Estimated by a model fitted to DFT

Formula, Method, Remark, W_sep [J m-2]
tetragonal NbTe4 (110) on tetragonal WSi2 (001), ML-predicted r2SCAN+rVV10, -, 1.02
P21/m TaSe3(001) on Imm2 Cu2GeTe3(010), ML-predicted r2SCAN+rVV10, -, 0.32
monoclinic PbTi3O7 (001) on cubic PbSe (111), ML-predicted r2SCAN+rVV10, -, 0.48
monoclinic NdB3O6 (10-1) on cubic AlAs (100), ML-predicted r2SCAN+rVV10, -, 0.86
monoclinic ZrS3 (001) on orthorhombic TcP3 (100), ML-predicted r2SCAN+rVV10, -, 0.28
orthorhombic Co2Si (101) on cubic Si (110), ML-predicted r2SCAN+rVV10, this method failed a lab check: work of separation, 3.91
tetragonal PbTiO3 (100) on tetragonal LaCuOSe (101), ML-predicted r2SCAN+rVV10, -, 1.5
rhombohedral PtCoO2 (0001) on hexagonal SrP (10-10), ML-predicted r2SCAN+rVV10, this method failed a lab check: work of separation, 3.7
Fd-3m YRh2(110) on Fm-3m ZrB12(110), ML-predicted r2SCAN+rVV10, -, 4.79
tetragonal Ta2Si (211) on rhombohedral B6As (10-11), ML-predicted r2SCAN+rVV10, this method failed a lab check: work of separation, 3.48
tetragonal Cr5B3 (001) on cubic InP (100), ML-predicted r2SCAN+rVV10, this method failed a lab check: work of separation, 3.65
Fm-3m HfO2(111) on F-43m SiC(100), ML-predicted r2SCAN+rVV10, -, 3.15